Estimated by a model fitted to DFT

P63/mmc Ru(0001) on Pm-3m CuAu3(100); ML-estimated r²SCAN+rVV10; ideal work of separation (W$_{sep}$) 3.6 J/m²
orthorhombic Nb$_5$B$_6$(010)/cubic cadmium fluoride (111); ML-estimated r²SCAN+rVV10 (remark: this method failed a lab check: work of separation); ideal work of separation (W$_{sep}$) 2.2 J/m²
Pbam Y4C5(010) on Fm-3m Ir(100); ML-estimated r²SCAN+rVV10; ideal work of separation (W$_{sep}$) 4.4 J/m²
strontium(001) on a lithium carbonate (001) substrate; ML-estimated r²SCAN+rVV10 (remark: this method failed a lab check: a work of adhesion's change between two substrates); separation work 0.6 J/m²
cubic LuMg(100)/cubic FeCo(110); ML-estimated r²SCAN+rVV10; ideal work of separation (W$_{sep}$) 3.4 J/m²
cubic LiTl(100)/orthorhombic YCuS$_2$(001); ML-estimated r²SCAN+rVV10 (remark: this method failed a lab check: work of separation); ideal work of separation (W$_{sep}$) 0.9 J/m²
cubic ScNiSb(110)/tetragonal BaZrN$_2$(001); ML-estimated r²SCAN+rVV10; ideal work of separation (W$_{sep}$) 1.2 J/m²
P63/mmc WB2(0001) on R-3m Sr3P2O8(01-15); ML-estimated r²SCAN+rVV10 (remark: this method failed a lab check: work of separation); ideal work of separation (W$_{sep}$) 1.3 J/m²
P63mc ZnO(11-20) on C2/c LaNbO4(010); ML-estimated r²SCAN+rVV10; ideal work of separation (W$_{sep}$) 1.5 J/m²
cubic terbium arsenide (100)/cubic scandium trialuminide (100); ML-estimated r²SCAN+rVV10; ideal work of separation (W$_{sep}$) 1.9 J/m²
orthorhombic niobium monoboride (010)/hexagonal cadmium selenide (11$\bar{2}$0); ML-estimated r²SCAN+rVV10 (remark: this method failed a lab check: work of separation); ideal work of separation (W$_{sep}$) 2.1 J/m²
cubic yttrium hexaboride (110)/cubic thorium monophosphide (100); ML-estimated r²SCAN+rVV10; ideal work of separation (W$_{sep}$) 2.1 J/m²